Calculated results with some random noise added

Calculations on the S–Ti complex (S_O–Ti_Hf) in monoclinic hafnium(IV) oxide (P21/c) with approximate hybrid DFT (HSE06) (remark: S_O–Ti_Hf(+6) may not be converged; the host may rearrange around S_O–Ti_Hf(+6)) yield an E(6+/4+) - E_VBM of 0.41 eV. With approximate hybrid DFT (HSE06), we obtain for B on Al's site next to Si on Al's site in wurtzite AlN (P63mc) an E(+/0) - E_VBM of 4.18 eV. With approximate hybrid DFT (HSE06), we obtain for the Ga–Ge complex (Ga_Al–Ge_Al) in alpha-aluminum(III) oxide an E(+/-) - E_VBM of 5.78 eV. Calculations on the La–Sr complex (La_Zr–Sr_Hf) in ordered Hf0.5Zr0.5O2 (Pc) (atomically ordered alloy) with approximate hybrid DFT (HSE06) yield an E(0/-) - E_VBM of 0.54 eV.